According to ML-r2SCAN+U, ReMoTlO₇ (Cmc2₁, no. 36) has a hole mass of 5.2 m_e.
At the ML-r2SCAN+rVV10 level, MgLiK₂Cl₅ (Cmc2₁, no. 36) shows a hole mass of 4.5 m_e.
According to ML-r2SCAN+rVV10, BaLiCsBr₄ (P2₁/m, no. 11) has a hole mass of 1.53 m_e.
At the ML-r²SCAN level, ordered Sr₀.₅Ca₀.₅F₂ (Cmc2₁, no. 36) shows a hole mass of 9.7 m_e.
According to ML-r2SCAN+rVV10, BaCe₂Cs₂O₆ (C2/m, no. 12) has a hole mass of 3.3 m_e.
At the ML-r2SCAN+rVV10 level, Cs2Sr3SnGe2Br8 (Fm-3m) shows a hole mass of 0.299 m_e.
At the ML-r2SCAN+rVV10 level, K₇O₂IF₂ (I4/mmm, no. 139) shows a hole mass of 1.89 m_e.
At the ML-r²SCAN level, Mn2Sc2S5 (Pna21) shows a hole mass of 2.14 m_e.
At the ML-HSE06 with spin-orbit coupling where it matters, averaged at 300 K, over all directions level, TlCsSiTe₂S (P2₁/m, no. 11) shows a mean hole mass in HSE06 of 0.84 mₑ.
At the ML-r2SCAN+rVV10 level, N21H19P (Pa-3) shows a hole mass of 17.2 m_e.
According to ML-r²SCAN, NbZnO₃F (P1̄, no. 2) has a hole mass of 4.2 m_e.
According to ML-r²SCAN, Ba2Cu7(NbO4)6 (P-1) has a hole mass of 12.6 m_e.
According to ML-r²SCAN, Ba2Cu2ScF12 (P-1) has a hole mass of 17.1 m_e.
According to ML-r²SCAN, Sr2ScAlO5 (Cmc21) has a hole mass of 3.6 m_e.
According to ML-r²SCAN, Bi₃KF₁₀ (P6₃, no. 173) has a hole mass of 8.0 m_e.
At the ML-r²SCAN level, Cs₄SiTe₄ (P4̄3n, no. 218) shows a hole mass of 5.1 m_e.